Estimates from a network trained on simulations for real and hypothetical materials (not calculations)

Co₃Sb₄O₆F₆ (I4̄3m, no. 217) / ML-HSE06 hybrid DFT / refractive index anisotropy (Δn): 0.00
barium telluride (100)/NaInSe₂(011̄2) interface, coincidence cell 2 / ML-r2SCAN+rVV10 / interface dipole Δ: -0.5 eV